Estimated by a model fitted to DFT

When LiPd(0001) [P-6m2]/LaPt2(110) [Fd-3m] is calculated with ML-predicted r2SCAN+rVV10, the work of separation is 2.7 J/m².

When Cmcm CaAg(010) on R-3m RbLuO2(10-14) is calculated with ML-predicted r2SCAN+rVV10 (remark: this method failed a lab check: work of separation), the work of separation is 0.5 J/m².

When C2221 Y3TaO7(010) on Fm-3m RbI(100) is calculated with ML-predicted r2SCAN+rVV10, the work of separation is 0.6 J/m².

We ran ML-predicted r2SCAN+rVV10 on Ti3InN(100) [Pm-3m]/Ge(100) [Fd-3m] (remark: this method failed a lab check: work of separation) and found that its work of separation is 3.6 J/m².

When V(111) [Im-3m]/BaF2(111) [Fm-3m] is calculated with ML-predicted r2SCAN+rVV10 (remark: this method failed a lab check: work of separation), the work of separation is 1.4 J/m².

We ran ML-predicted r2SCAN+rVV10 on GeTe(110) [Fm-3m]/ZnTe(100) [F-43m] and found that its work of separation is 0.4 J/m².

When YGe(111) [Cmcm]/MoC(11-20) [P-6m2] is calculated with ML-predicted r2SCAN+rVV10, the work of separation is 3 J/m².

When ScNbO4(010) [P2/c]/BaAgSb(10-10) [P63/mmc] is calculated with ML-predicted r2SCAN+rVV10, the work of separation is 0.6 J/m².